Estimated by a model fitted to DFT

With ML-r²SCAN+rVV10, we obtain for a hexagonal Hf(0001)/B2 YAg(100) stack a work of interfacial separation of 2.76 J m-2. Calculations on Ta(110) bonded to Sr-ended SrSnO3(010) with ML-r²SCAN+rVV10 (remark: this method failed a lab check: a work of adhesion's change between two substrates) yield a work of separation (WoS) of 1.61 J m-2. Calculations on a rock-salt InTe(110)/orthorhombic Ir2Si(001) stack with ML-r²SCAN+rVV10 yield a work of interfacial separation of 2 J m-2. Calculations on Fm-3m Co2MnSi(110) on Cmm2 V2MoO8(010) with ML-r²SCAN+rVV10 (remark: this method failed a lab check: work of separation) yield a work of interfacial separation of 2.04 J m-2. Calculations on a loellingite FeAs2(010)/cubic Rb2S(110) stack with ML-r²SCAN+rVV10 yield a work of interfacial separation of 0.41 J m-2. Calculations on a cubic TiN(100)/L12 CuAu3(100) stack with ML-r²SCAN+rVV10 yield a work of interfacial separation of 1.7 J m-2. With ML-r²SCAN+rVV10, we obtain for an A15 Nb3Te(110)/cubic ZrMo2(110) stack a work of interfacial separation of 6.26 J m-2. Calculations on an orthorhombic Nb2C(011)/spinel ZnRh2O4(111) stack with ML-r²SCAN+rVV10 (remark: this method failed a lab check: work of separation) yield a work of interfacial separation of 3.54 J m-2. With ML-r²SCAN+rVV10, we obtain for V(110) bonded to B-ended YB2(0001) (remark: this method has passed no lab check, and failed one on pairs that react) a work of separation (WoS) of 7.02 J m-2. With ML-r²SCAN+rVV10, we obtain for a tetragonal SrTiN2(001)/rhombohedral NaYS2(10-14) stack a work of interfacial separation of 1.41 J m-2. Calculations on an α-CdP2(010)/cubic Rb2SnCl6(100) stack with ML-r²SCAN+rVV10 yield a work of interfacial separation of 0.37 J m-2. Calculations on an orthorhombic AlGaN2(010) [wurtzite (10-10)]/NaCl-type LiH(100) stack with ML-r²SCAN+rVV10 yield a work of interfacial separation of 1.1 J m-2. With ML-r²SCAN+rVV10, we obtain for P63mc GaN(10-10) on Fm-3m SnF3(111) a work of interfacial separation of 1.02 J m-2. Calculations on Cd(0001) bonded to NbN(110) with ML-r²SCAN+rVV10 (remark: this method has passed no lab check, and failed one on pairs that react) yield a work of separation (WoS) of 1.86 J m-2. Calculations on a tetragonal TiSb2(112)/hexagonal Cr2AlC(0001) stack with ML-r²SCAN+rVV10 yield a work of interfacial separation of 3.6 J m-2. With ML-r²SCAN+rVV10, we obtain for Pm-3m HoHg(110) on F-43m CdSe(110) (remark: this method failed a lab check: work of separation) a work of interfacial separation of 1.54 J m-2.